At the ML-r2SCAN+rVV10 with HSE06 band edges level, the cubic CaF2(110)/orthorhombic Zn2PN3(100) interface shows an Ev(film) - Ev(substrate) of -4.15 eV. At the ML-r2SCAN+rVV10 with HSE06 band edges level, the orthorhombic YF3(101)/rhombohedral Al2O3(0001) interface shows an Ev(film) - Ev(substrate) of -3.02 eV. At the ML-r2SCAN+rVV10 with HSE06 band edges level, the trigonal GeO2(10-11)/tetragonal AuBr(001) interface shows an Ev(film) - Ev(substrate) of -3.38 eV. According to ML-r2SCAN+rVV10 with HSE06 band edges, the monoclinic GdTaO4(001)/cubic BN(110) interface (remark: 4f levels left out) has an Ev(film) - Ev(substrate) of -1.77 eV. At the ML-r2SCAN+rVV10 with HSE06 band edges level, the tetragonal PrOCl(001)/cubic In2O3(110) interface (remark: 4f levels left out) shows an Ev(film) - Ev(substrate) of -0.73 eV. According to ML-r2SCAN+rVV10 with HSE06 band edges, the tetragonal MgF2(110)/cubic MgSc2S4(110) interface has an Ev(film) - Ev(substrate) of -4.71 eV. At the ML-r2SCAN+rVV10 with HSE06 band edges level, the orthorhombic MgGeN2(010)/tetragonal SrHCl(001) interface shows an Ev(film) - Ev(substrate) of 0.51 eV. At the ML-r2SCAN+rVV10 with HSE06 band edges level, P-4m2 Si3Ge(112) [diamond structure (110)] on P-4m2 ZnCdS2(100) [zincblende (110)] shows an Ev(film) - Ev(substrate) of 1.77 eV. According to ML-r2SCAN+rVV10 with HSE06 band edges, the cubic LaN(100)/tetragonal InGaP2(100) [zincblende (110)] interface has an Ev(film) - Ev(substrate) of -0.24 eV. According to ML-r2SCAN+rVV10 with HSE06 band edges, the cubic SrO(100)/tetragonal CuInSe2(110) interface has an Ev(film) - Ev(substrate) of -1.51 eV. At the ML-r2SCAN+rVV10 with HSE06 band edges level, I-4 Hg2GeSe4(001) on Cmc21 Zn2PN3(100) shows an Ev(film) - Ev(substrate) of 0.13 eV. At the ML-r2SCAN+rVV10 with HSE06 band edges level, the orthorhombic Ag2O3(010)/tetragonal CuGaSe2(103) interface shows an Ev(film) - Ev(substrate) of -0.99 eV.